These calculated values have been blurred a little, so none is exact.

At the approximate r2SCAN with hybrid band edges level, the hole barrier for the a-B0.6Si0.4O1.24N0.31–4H-SiC interface (remark: a learned potential made the glass) is 2.09 eV.
What does approximate HSE06 give for the binding energy (positive if they attract) (Fermi level at the conduction band's bottom) of the S_C-P_C associate in 4H-CSi? about -0.33 eV.
Approximate r2SCAN+rVV10 with HSE06 band edges predicts the hole barrier from the lower sheet into the upper for 1L-PtSeTe/1L-WS2 (remark: this method failed a lab check: barrier for holes) to be about -0.9 eV.
Based on approximate r2SCAN+rVV10 with HSE06 band edges, the valence offset (film less substrate) for P-3m1 Cs2PtC2(11-20) on F-43m BeS(110) is estimated at about 2.67 eV.
Turning to the Si_N-C_N associate in beta-N4Si3 (remark: the host may rearrange around C_N–Si_N(+4); C_N–Si_N(+4) may not be converged; the host may rearrange around C_N–Si_N(+2)), the approximate HSE06 transition level above valence band (+4/+2) amounts to -0.35 eV.
We consider B_i diffusion in tetragonal OSn (P4/nmm, tetragonal, charge state +1) (remark: r2SCAN's barrier changed by +0.57 eV from the smaller supercell to the larger, so it may not be converged in the cell's size), for which the approximate r2SCAN upper bound on the migration barrier (in all three dimensions) is 2.8 eV.
For the transition level above valence band (+4/+2) for the V_P-S_P associate in zinc-blende InP (F-43m) (remark: at or just beyond a band edge in HSE06), the approximate HSE06 value is about 0.34 eV.
The entry for the H_i-V_Hf associate in polar orthorhombic HfO2 (Pca21) (remark: the host may rearrange around v_Hf–H_i(+1); v_Hf(0) can rearrange into a lower defect; the host may rearrange around v_Hf(0); v_Hf can rearrange into a lower defect) records the approximate HSE06 binding energy (positive if they attract) (v_Hf(0) + H_i(+1) → v_Hf–H_i(+1)) as about 1.46 eV.
Turning to Pb in the Ag matrix (T = 650 K), the approximate r2SCAN free energy of segregation to grain boundaries amounts to -0.2 eV.
For reference, the approximate r2SCAN (Ansatz, on VASP's structure) shift of the electron barrier for Si-site P at the junction of amorphous Ti0.50(Si,Ge)0.50 with Si0.5Ge0.5 (sample no. 12, layer 2, site no. 2, local environment: 2 Ge, 2 Si) is about -0.6 eV.
Note on F on O's site next to a vacancy of Zr in monoclinic ZrO2 (P21/c) (remark: the host may rearrange around F_O–v_Zr(0); F_O–v_Zr can rearrange into a lower defect): metastable transition level above valence band (0/-1) with approximate r2SCAN is about 0.78 eV.
For P in place of Ge or Si at the interface of Ge on Si0.25Ge0.75(001) (1.59×10¹⁴ per cm²) (remark: the alloy is an ordered stand-in), we find the approximate r2SCAN energy relative to the main interface site (in place of Ge, in the second atomic layer of Si0.25Ge0.75) to be 0.02 eV.
Q: What is the approximate r2SCAN (Ansatz, on VASP's structure) segregation energy from the bulk for S in a void of the film (site 1, with 1 Ti, 3 Ge and 3 Si as neighbours) at a contact of amorphous Ti0.50(Si,Ge)0.50 on Si0.5Ge0.5, wide sample 3? A: about -2.36 eV.
Approximate r2SCAN energy relative to the main interface site (as an interstitial, in the interface) for F_i at the Si0.5Ge0.5/Si(111) heterointerface (1.95×10¹⁴ per cm²) (remark: the alloy is an ordered stand-in): 0.08 eV.
